Task: estimate the ML-r2SCAN+rVV10 with HSE06 band edges result for Sb(0001) on a NaF(001) (rock salt type) substrate.
Answer: Schottky barrier Φ_n 4.76 eV

Task: estimate the ML-r2SCAN+rVV10 with HSE06 band edges result for K(110) on a Ca-terminated CaZrO3(010) (orthorhombic perovskite type) substrate.
Answer: Schottky barrier Φ_n 1.27 eV